| formula | space group | functional | intraband plasma energy at the r2SCAN level [eV] |
|---|---|---|---|
| Sc₁₂Ni₅In | Immm, no. 71 | ML-r2SCAN | 1.55 |